SrLaCu2 (space group Pmma) | ML-r2SCAN | bulk modulus K 33 GPa
SrCaRu<sub>2</sub>Ge<sub>2</sub> (space group P4mm, tetragonal) | ML-r2SCAN | bulk modulus K 53 GPa